Values estimated by a neural network for real and hypothetical materials (not simulated directly)

With ML-r²SCAN+rVV10, we obtain for BaSe (100) [Fm-3m]/BaTiO3 (11-20) [R3m], lattice match 2 (remark: this method failed a lab check) a work of separation of 0.6 J/m².
Calculations on V2Ga2CuF9 [P1] with ML-r²SCAN+U yield an electron effective mass of 2.6 m_e.